Neural-network predictions for possibly hypothetical materials (not calculations).

With ML-DFT-r2SCAN, we obtain for ordered Hf0.5Ti0.5O2 (P2_12_12, No. 18) a κ_L (avg., isotopically pure, 300 K, r2SCAN-BTE) of 4.7 W/m-K.